A fitted model's guesses (not first-principles results):

According to ML-evGW0, tetragonal Ba<sub>6</sub>SbP<sub>3</sub> (space group I-42d, no. 122) has a predicted band gap of 1.7 eV.

According to ML-HSE06, triclinic NbLiO<sub>3</sub> (space group P-1, no. 2) has a predicted band gap of 5.4 eV.

At the ML-HSE06 level, rhombohedral VZrGaBi<sub>2</sub>O<sub>9</sub> (space group R-3, no. 148) shows a predicted band gap of 2.7 eV.

At the ML-HSE06 level, AgSiS3 (space group P-1) shows a predicted band gap of 0.8 eV.